Values estimated by a neural network for real and hypothetical materials (not simulated directly)

formula  symmetry  theory  result
K4CdP2  R-3m  ML-r2SCAN and r2SCAN+rVV10  high-frequency dielectric constant ε∞ 4.4
tetragonal CaRb₂Br₄  I4/mmm  ML-r2SCAN+rVV10  effective mass of electrons 0.4 m₀